| Compound | Method | Unrelaxed W_sep [J/m²] |
|---|---|---|
| 1L antimonene supported on ZrSiS | ML-r2SCAN+rVV10 | 0.29 |